Cs3Te5Cu2S10 (space group #58) / ML-r²SCAN+rVV10 / m_e* along c: 1.29 m0
copper palladium fluoride (CuPdF4) (space group #14) / ML-r²SCAN+U / m_e* along c: 4.0 m0
magnesium indium fluoride (MgInF5) (space group #2) / ML-r²SCAN / m_e* along c: 0.57 m0
NaAg2Cl3 (space group I4/mmm) / ML-r²SCAN+rVV10 / m_e* along c: 0.39 m0
cesium manganese oxide (Cs2MnO2) (space group #72) / ML-r²SCAN+rVV10 / m_e* along c: 0.43 m0
Fr3Rb6CdAg2Br13 (space group #8) / ML-r²SCAN+rVV10 / m_e* along c: 0.46 m0
lanthanum zinc tin sulfide (La6ZnSn2S14) (space group #143) / ML-r²SCAN / m_e* along c: 0.95 m0
cesium scandium sulfide (CsScS2) (space group #194) / ML-r²SCAN+rVV10 / m_e* along c: 0.63 m0
K5CoO2Te (space group P4122) / ML-r²SCAN / m_e* along c: 1.29 m0
Rb9TaGaSb2H27Rh8 (space group P21) / ML-r²SCAN / m_e* along c: 1.73 m0
HfCd3Cu8Ge3Se9O6 (space group #2) / ML-r²SCAN / m_e* along c: 0.200 m0
RbZr2AlCr4O16 (space group #9) / ML-r²SCAN+U / m_e* along c: 11.0 m0
MgSeO4 (space group #63) / ML-r²SCAN / m_e* along c: 0.52 m0
YMgSiBiSe6 (space group #62) / ML-r²SCAN+rVV10 / m_e* along c: 1.64 m0
BiCu2O2(PO4) (space group #2) / ML-r²SCAN / m_e* along c: 8.3 m0
strontium zinc oxide (SrZn3O4) (space group #31) / ML-r²SCAN / m_e* along c: 0.265 m0
SnSb3P3Se10 (space group P63mc) / ML-r²SCAN+rVV10 / m_e* along c: 1.22 m0
lead osmium oxide (Pb2OsO5) (space group #62) / ML-r²SCAN / m_e* along c: 1.60 m0
Rb-Fe-Sn compound Rb2FeSn2 (space group #71) / ML-r²SCAN+rVV10 / m_e* along c: 1.59 m0
Ag2TiGeSe4 (space group #31) / ML-r²SCAN+rVV10 / m_e* along c: 2.18 m0
cesium mercury chloride (Cs3HgCl5) (space group #62) / ML-r²SCAN+rVV10 / m_e* along c: 0.93 m0
Hf2VOF6 (space group #9) / ML-r²SCAN+U / m_e* along c: 1.95 m0
Tb4Sn4Au4S3O9 (space group #63) / ML-r²SCAN / m_e* along c: 1.08 m0
cesium terbium cadmium selenide (CsTbCdSe3) (space group #146) / ML-r²SCAN+rVV10 / m_e* along c: 0.46 m0
CsMgTeF (space group #111) / ML-r²SCAN+rVV10 / m_e* along c: 0.42 m0
rubidium cadmium bromide (RbCdBr3) (space group #62) / ML-r²SCAN+rVV10 / m_e* along c: 0.43 m0
F8H2Cl3NO4Pb (space group P31) / ML-r²SCAN+rVV10 / m_e* along c: 7.6 m0
Ag2BeSiTe4 (space group #82) / ML-r²SCAN+rVV10 / m_e* along c: 0.41 m0
Rb3HgF5 (space group Pnma) / ML-r²SCAN+rVV10 / m_e* along c: 0.89 m0
Rb-Li-In-Bi compound Rb2LiInBi2 (space group #72) / ML-r²SCAN+rVV10 / m_e* along c: 0.34 m0
zircon-type YVO4 / ML-r²SCAN / m_e* along c: 0.99 m0
Ra14AlZn3Sn3As15 (space group P1) / ML-r²SCAN+rVV10 / m_e* along c: 0.88 m0